Calculated results with some random noise added

crystal & system & theory & +2/+1 level relative to the VBM [eV] \\
\hline
wurtzite GaN & empty N lattice site directly beside O on the N sublattice & approximate HSE06 & 2.03 \\